Surrogate-model predictions

HfZrO4 [Pc], Ta on Hf's site next to interstitial C, an ordered alloy | ML-estimated HSE (remark: shallow levels aren't counted) | (-1/-2) double acceptor level above the valence band 4.9 eV
alpha-tin monoxide, As_Sn–V_Sn | surrogate HSE | binding energy of the complex for Fermi level at the conduction band minimum (isolated defects minus complex) 0.43 eV